- Al2 S1 Se2 (Pnma), Sᵢ, at the defect's most favorable μ limit: ML-r²SCAN+rVV10 with HSE06 band edges (remark: further charges may be stable) formation energy with Fermi level at valence band top (charge +2) 0.35 eV
- Be2 Se1 Te1 (I4̄2d), Beᵢ, at the defect's most favorable μ limit: ML-r²SCAN with HSE06 band edges (remark: further charges may be stable) formation energy with Fermi level at valence band top (charge +2) 0.42 eV